Approximate values from a learned model:

ML-r²SCAN+rVV10 gives the (001) surface of SnNb2O7 in P21/c an ionisation energy of 7.8 eV.

ML-r²SCAN predicts that a (210)-oriented surface of BGSe (BaGa4Se7) in Pmn2_1, No. 31 has an ionisation energy of 5.6 eV.

ML-r²SCAN gives the (010) surface of Ba4BiTaO8 in Cmmm an ionisation energy of 3.0 eV.

ML-r²SCAN+rVV10 gives NaAsTeSe (001) in P2_1/m, No. 11 an ionisation energy of 4.9 eV.

ML-r²SCAN+rVV10 gives NiSi8As8S7 (101) in P1, No. 1 an ionisation energy of 5.4 eV.

ML-r²SCAN gives Nd2OS2 (10-2) in P2_1/c, No. 14 (remark: 4f levels left out) an ionisation energy of 5.5 eV.

ML-r²SCAN gives the (010) surface of NaScW2O8 in P2/c an ionisation energy of 7.5 eV.

ML-r²SCAN+rVV10 predicts that a (10-10)-oriented surface of gallium(III) antimonide (GaSb) in P6_3mc, No. 186 has an ionisation energy of 4.6 eV.

ML-r²SCAN gives the (011) surface of Cd3TeS2 in Imm2 an ionisation energy of 5.9 eV.

ML-r²SCAN+rVV10 gives AuAsSe3 (010) in P2_1/c, No. 14 an ionisation energy of 5.4 eV.

ML-r²SCAN gives InAlSe3 (0001) in P-31m, No. 162 an ionisation energy of 6.5 eV.

ML-r²SCAN+rVV10 gives Ag2HgSiTe2S2 (100) in C2, No. 5 an ionisation energy of 5.0 eV.

ML-r²SCAN gives a (001)-oriented surface of monocalcium silicate (CaSiO3) in P2_1/c, No. 14 an ionisation energy of 6.2 eV.

ML-r²SCAN predicts that Mg2ZnS3 (331) in Fdd2, No. 43 has an ionisation energy of 6.6 eV.

ML-r²SCAN+rVV10 predicts that CsNa3Cd4P7 (100) in P2_1, No. 4 has an ionisation energy of 2.9 eV.

ML-r²SCAN gives Cs2RbYH6 (110) in Fm-3m, No. 225 an ionisation energy of 4.7 eV.